Estimates, from a fitted model

ML-estimated bandgap [eV]
Nb0.14Ti0.86S2, 0.52
KMgAsS4, 2.68
Hg7.5As4Cl5.94H0.06, 1.81
Ga0.6Al1.4I3, 2.87
Sb2Se1.1S1.9, 1.35
In0.27Ga0.73CuSe0.02S1.98, 2.06
Cu1.2Li1.8NO0.396, 1.63
NbHgNO2, 2.33
InAs0.08P0.92, 1.27
InMoS9SbY2, 1.78
NaCeGa4Se7.6S0.4, 2.19
Cu0.8Ni0.2O (space group R-3m), 1.54
CsPPbS3.7Se0.3, 2.34
KCs(AsSe4)2, 1.90
Fe(NCO)2, 3.38
BaCo(SeS3)2, 1.66
La(TlTe)3, 0.83
Nb0.08MoSb1.92O6, 2.05
CsSbP1.6Ta0.4S6, 2.34
YbCoS3, 0.71
Mn2Zr2S6, 1.58
Gd2CoSb0.92Ta0.08O7, 2.64
Mo0.2W0.8S2, 2.08
HgBr0.39Cl0.61, 3.00